# A fitted model's guesses for real and hypothetical materials

Calculations on Ba3Ge2O7 (space group I4/mmm) with ML-HSE06 yield an energy of formation of -2.28 eV per atom.